Machine-learning estimates, not calculations

| Compound | Method | Remark | Result |
|---|---|---|---|
| TiSi2(010) (Cmcm)/K2S3(010) | ML-predicted r2SCAN+rVV10 | this method failed a lab check: work of separation | ideal work of separation (W_sep) 2.14 J/m² |
| Ta3B2(110)/YGe(010) | ML-predicted r2SCAN+rVV10 | - | ideal work of separation (W_sep) 3.31 J/m² |
| P63/mcm Hf5Al3N(10-10) on P21/c Pb2O3(100) | ML-predicted r2SCAN+rVV10 | this method failed a lab check: work of separation | ideal work of separation (W_sep) 3.34 J/m² |
| TaMoN(001)/RuGe(100) | ML-predicted r2SCAN+rVV10 | this method failed a lab check: work of separation | ideal work of separation (W_sep) 2.06 J/m² |
| Bi(0001)/YAg(110) | ML-predicted r2SCAN+rVV10 | - | ideal work of separation (W_sep) 1.36 J/m² |
| MgPd(110)/KO(010) | ML-predicted r2SCAN+rVV10 | this method failed a lab check: work of separation | ideal work of separation (W_sep) 0.61 J/m² |
| Pm-3m Fe4N(111) on P63mc ZnO(10-10) | ML-predicted r2SCAN+rVV10 | this method failed a lab check: work of separation | ideal work of separation (W_sep) 2.11 J/m² |
| Cd(0001)/rock salt-structured ScN(001) interface | ML-predicted r2SCAN+rVV10 | this method failed its lab check | separation work 0.74 J/m² |
| WN(10-10)/TiIr3(100) | ML-predicted r2SCAN+rVV10 | - | ideal work of separation (W_sep) 3.44 J/m² |
| LaS(100)/HfW2(100) | ML-predicted r2SCAN+rVV10 | - | ideal work of separation (W_sep) 2.16 J/m² |
| Li(110)/SiO2(110) (rutile type) interface | ML-predicted r2SCAN+rVV10 | this method failed a lab check: a work of adhesion's change between two substrates | separation work 1.58 J/m² |
| InTaO4(010)/K3As(0001) | ML-predicted r2SCAN+rVV10 | - | ideal work of separation (W_sep) 0.84 J/m² |
| Cmcm TaB(010) on Cmcm Nb2B3(010) | ML-predicted r2SCAN+rVV10 | - | ideal work of separation (W_sep) 7.47 J/m² |
| ZrAl3(101)/AgAlSe2(101) | ML-predicted r2SCAN+rVV10 | this method failed a lab check: work of separation | ideal work of separation (W_sep) 1.59 J/m² |
| Ni2Si(101)/Na(110) | ML-predicted r2SCAN+rVV10 | - | ideal work of separation (W_sep) 1.66 J/m² |
| CaO(100)/CoAsS(010) | ML-predicted r2SCAN+rVV10 | - | ideal work of separation (W_sep) 0.55 J/m² |
| RhTe(10-11)/RbTmO2(10-11) | ML-predicted r2SCAN+rVV10 | this method failed a lab check: work of separation | ideal work of separation (W_sep) 0.76 J/m² |
| Ta(100)/MgSiAs2(001) | ML-predicted r2SCAN+rVV10 | this method failed a lab check: work of separation | ideal work of separation (W_sep) 3.26 J/m² |
| MgPd(100)/Zr(0001) | ML-predicted r2SCAN+rVV10 | - | ideal work of separation (W_sep) 3.81 J/m² |
| MnS(100)/Sb2Te2Se(0001) | ML-predicted r2SCAN+rVV10 | - | ideal work of separation (W_sep) 0.39 J/m² |
| PbTe(110)/SnO2(100) | ML-predicted r2SCAN+rVV10 | - | ideal work of separation (W_sep) 0.87 J/m² |
| Ag2GeS3(010)/YI3(0001) | ML-predicted r2SCAN+rVV10 | - | ideal work of separation (W_sep) 0.23 J/m² |
| CuZn(110)/V-ended 211 MAX-structured V2AlC(0001) interface | ML-predicted r2SCAN+rVV10 | this method has passed no lab check, and failed one on pairs that react | separation work 4.09 J/m² |
| C2/m Ni3Sn4(100) on Pnma Ir2Si(100) | ML-predicted r2SCAN+rVV10 | - | ideal work of separation (W_sep) 3.87 J/m² |
| NaMgF3(010)/Sr2Ge(001) | ML-predicted r2SCAN+rVV10 | - | ideal work of separation (W_sep) 0.59 J/m² |
| Ta5Ge3(110)/LuS(100) | ML-predicted r2SCAN+rVV10 | - | ideal work of separation (W_sep) 2.09 J/m² |
| AuZn(110)/Cu3Au(110) | ML-predicted r2SCAN+rVV10 | - | ideal work of separation (W_sep) 2.66 J/m² |
| Ti(0001)/Bi2O3(10-1) | ML-predicted r2SCAN+rVV10 | this method failed a lab check: work of separation | ideal work of separation (W_sep) 3.86 J/m² |
| Cu3Sn(100)/HoTl(110) | ML-predicted r2SCAN+rVV10 | - | ideal work of separation (W_sep) 2.04 J/m² |
| Pnma TcP3(100) on I-42m Ag2BaGeS4(100) | ML-predicted r2SCAN+rVV10 | - | ideal work of separation (W_sep) 0.76 J/m² |
| Pb(110)/MgPd(100) | ML-predicted r2SCAN+rVV10 | - | ideal work of separation (W_sep) 2.27 J/m² |
| R-3m Ti8C5(01-15) on Imm2 Cu2GeTe3(010) | ML-predicted r2SCAN+rVV10 | - | ideal work of separation (W_sep) 2.34 J/m² |